At the ML-r2SCAN level, one ruthenium and one zirconium atom with their lattice sites swapped in zirconium ruthenium silicide (ZrRuSi) (No. 46) (charge: 0) shows an energy to exchange two nearby atoms of 3.2 eV.
At the ML-LDA level, titanium selenide (Ti3Se4) (No. 12) shows a shear modulus of 55 GPa.
According to ML-r2SCAN+rVV10, amorphous Ca58Si33Hf9 oxynitride with 59% N (remark: a learned potential made the glass) has a density of 3.6 g/cm³.
At the ML-r2SCAN level, tantalum dissolved at low concentration in copper shows a heat of solution from its element of 1.4 eV.
At the ML-r2SCAN+rVV10 with HSE06 band edges level, the orthorhombic Ag2O3(010)/rhombohedral B6O(01-12) heterojunction shows a valence offset (film less substrate) of -0.4 eV.
According to ML-r2SCAN, a crystalline TaZrC2/ZrO2 gate stack (remark: a learned potential made the glass) has a unrelaxed work of separation of 2.1 J/m².
According to ML-r2SCAN, CaAg2GaGe (Imm2) has a plasma frequency of 5.0 eV.
At the ML-r2SCAN+rVV10 with HSE06 band edges level, the hexagonal PbI2(0001) [4H polytype]/orthorhombic LiC(112) heterojunction shows a valence offset (film less substrate) of 0.2 eV.
According to ML-r2SCAN, the (011) surface of Mg2AlPd2 (Amm2) has an adsorption energy of O by r2SCAN of -1.6 eV.
At the ML-r2SCAN level, intermetallic Sc2Cu2Sn (No. 127) shows a plasma frequency of 3.8 eV.
According to ML-HSE06, vanadium zinc aluminum carbide (V2ZnAl2C) (No. 194) has a predicted band gap of 0.0 eV.
At the ML-r2SCAN level, intermetallic MgAg5Au6 (No. 65) shows a plasma frequency of 7.8 eV.
According to ML-r2SCAN+rVV10, actinium gallium selenide (AcGaSe3) (No. 160) (remark: without LO-TO splitting) has a highest zone-center phonon of 252 cm-1.
At the ML-r2SCAN level, one gadolinium and one oxygen atom with their lattice sites swapped in gadolinium zirconate (No. 40) (charge: 0) shows an energy to exchange two nearby atoms of 7.9 eV.
According to ML-HSE06, tin chromium selenide (SnCr2Se4) (No. 227) has a predicted band gap of 0.0 eV.
According to ML-r2SCAN+rVV10 with HSE06 band edges, a hexagonal HfB2(10-11) contact to rhombohedral NiBr2(0001) (remark: this method failed a lab check) has an electron barrier of 0.9 eV.
At the ML-r2SCAN with HSE06 band edges level, the AlAs(110)–Ni2B interface (remark: this method failed a lab check) shows an electron barrier of 0.8 eV.
At the ML-r2SCAN level, the (100) surface plane of intermetallic NbAu7 (No. 139) shows a work function of 4.9 eV.
According to ML-r2SCAN+rVV10 with HSE06 band edges, monolayer GaSe on ZrSiTe (remark: this method failed a lab check) has an electron barrier of 1.6 eV.
At the ML-r2SCAN level, DyGaCF2 (P3m1) (at 300 K) shows an isotopically pure lattice thermal conductivity of 7 W/(m K).
At the ML-r2SCAN level, Ga7Si2P7 (R3m) shows an electronic permittivity of 10.
At the ML-r2SCAN level, Sr2La9Mn12Zn3Sn12 (No. 123) shows a shear modulus of 37 GPa.
At the ML-r2SCAN+rVV10 level, Im-3m Li(110) on I-42d CdGeAs2(100) (remark: this method failed a lab check) shows a work of separation of 1.8 J/m².
At the ML-r2SCAN level, a RhRu/ZrO2 gate stack (remark: a learned potential made the glass) shows a unrelaxed work of separation of 2.0 J/m².
According to ML-r2SCAN with HSE06 band edges, a boron substitutional on oxygen in zinc aluminate (No. 227) (remark: further charges may be stable) has a transition level above valence band (0/-1) of 3.7 eV.
According to ML-r2SCAN with HSE06 band edges, interstitial H in Ba3MgNb2O9 (P-3m1) (remark: further charges may be stable) has a transition level above valence band (+1/0) of 3.9 eV.
According to ML-r2SCAN+rVV10, Pd(111) deposited on GeO2(100) (rutile structure) (remark: this method failed a lab check) has a work of separation of 0.7 J/m².
At the ML-r2SCAN level, the (112) surface of W2CoB2 (Immm) shows an adsorption energy of O by r2SCAN of -1.4 eV.
According to ML-HSE06, a hydrogen substitutional on sulfur in arsenic monosulfide (No. 60) (remark: further charges may be stable) has a transition level above valence band (+1/0) of 0.6 eV.
At the ML-r2SCAN level, the (001) surface plane of Ba2PtSi2O7 (No. 113) (from the bulk band edges) shows an ionization potential of 2.2 eV.
According to ML-r2SCAN+rVV10 with HSE06 band edges, Cu3Au(111) deposited on Sr-ended SrSnO3(010) (orthorhombic perovskite structure) has an electron barrier of 0.8 eV.
At the ML-r2SCAN level, Cd2Ga3Sb3Te2 (No. 36) shows an electronic permittivity by r2SCAN of 12.